Machine-learning estimates, not calculations

When HfC(001) (rock salt type) covered by Mg(0001) is calculated with estimated r2SCAN+rVV10 (remark: this method has passed no lab check, and failed one on pairs that react), the W_sep is 1.53 J/m^2.
When cubic Cu3NbS4(110)/hexagonal Li3P(10-10) is calculated with estimated r2SCAN+rVV10, the W_sep is 1.09 J/m^2.
We ran estimated r2SCAN+rVV10 on Al-terminated Ti2AlC(0001) (211 MAX type) covered by Sb(0001) (remark: this method has passed no lab check, and failed one on pairs that react) and found that its W_sep is 0.82 J/m^2.
We ran estimated r2SCAN+rVV10 on inverse perovskite Ti3InN(111)/orthorhombic BiVO4(001) (remark: this method failed a lab check: work of separation) and found that its W_sep is 2.99 J/m^2.
When I4/m Ti5Se4(100) on Fm-3m CeO2(110) is calculated with estimated r2SCAN+rVV10 (remark: this method failed a lab check: work of separation), the W_sep is 1.3 J/m^2.
When tetragonal VNi3(001)/β-Co(110) is calculated with estimated r2SCAN+rVV10, the W_sep is 4.96 J/m^2.
When cubic FeNi3(100)/orthorhombic Cr3C2(001) is calculated with estimated r2SCAN+rVV10, the W_sep is 5.42 J/m^2.
We ran estimated r2SCAN+rVV10 on cubic PdCu3(111)/orthorhombic ZnAs(001) (remark: this method failed a lab check: work of separation) and found that its W_sep is 1.94 J/m^2.
When Fm-3m Ca(100) on Cmcm ZrGe2(021) is calculated with estimated r2SCAN+rVV10, the W_sep is 2 J/m^2.
When Ca-terminated CaTiO3(010) (orthorhombic perovskite type) covered by Pt(001) is calculated with estimated r2SCAN+rVV10 (remark: this method failed a lab check: a work of adhesion's change between two substrates), the W_sep is 1.28 J/m^2.
When orthorhombic RuAs2(010)/orthorhombic Ag2SeO4(001) is calculated with estimated r2SCAN+rVV10, the W_sep is 1.47 J/m^2.
When monoclinic SrBiO3(011)/1:2 ordered perovskite Ba3MgNb2O9(0001) is calculated with estimated r2SCAN+rVV10, the W_sep is 2 J/m^2.
When P21/m ZrSe3(001) on Pa-3 FeS2(100) is calculated with estimated r2SCAN+rVV10, the W_sep is 0.34 J/m^2.
We ran estimated r2SCAN+rVV10 on TaN(11-20) [P-62m]/cubic CoAl(100) and found that its W_sep is 4.25 J/m^2.
When MgCu2-type HfMo2(110)/cubic Sr3SnO(110) is calculated with estimated r2SCAN+rVV10, the W_sep is 1.93 J/m^2.
When GdFeO3-type SrRuO3(010)/cubic PbTiO3(100) is calculated with estimated r2SCAN+rVV10 (remark: this method failed a lab check: work of separation), the W_sep is 2.9 J/m^2.
When orthorhombic Pd3B(010)/tetragonal CuAl2(110) is calculated with estimated r2SCAN+rVV10, the W_sep is 3.59 J/m^2.
We ran estimated r2SCAN+rVV10 on H-phase Ti2AlN(0001)/α-Li2O(111) (remark: this method failed a lab check: work of separation) and found that its W_sep is 0.76 J/m^2.
When NbO(110) (niobium monoxide type) covered by Pd(111) is calculated with estimated r2SCAN+rVV10 (remark: this method has passed no lab check, and failed one on pairs that react), the W_sep is 3.6 J/m^2.
We ran estimated r2SCAN+rVV10 on hexagonal WN(0001)/tetragonal Ni3P(101) and found that its W_sep is 5.02 J/m^2.
We ran estimated r2SCAN+rVV10 on tetragonal SrHBr(001)/Nowotny–Juza LiZnP(110) and found that its W_sep is 0.23 J/m^2.
When cubic ZnTe(100)/tetragonal Sr3Ti2O7(001) is calculated with estimated r2SCAN+rVV10, the W_sep is 0.64 J/m^2.
We ran estimated r2SCAN+rVV10 on cubic Laves phase LuIr2(100)/cubic Sc4C3(100) (remark: this method failed a lab check: work of separation) and found that its W_sep is 3.56 J/m^2.
We ran estimated r2SCAN+rVV10 on RuO2(100) (rutile type) covered by Pb(001) (remark: this method has passed no lab check, and failed one on pairs that react) and found that its W_sep is 1.18 J/m^2.